Surrogate-model predictions

* HfZrO4 in Pc, 1NN complex of substitutional Hf on the O site with the Mg_Hf substitutional defect, an ordered alloy: ML-predicted HSE06 (remark: shallow levels aren't counted) transition level above valence band (+2/0) 3.78 eV
* tetragonal SrTiO3 in I4/mcm, C_O-Zr_Sr complex: surrogate HSE06 (remark: shallow levels aren't counted) ε(+2/0) − E_V 2.68 eV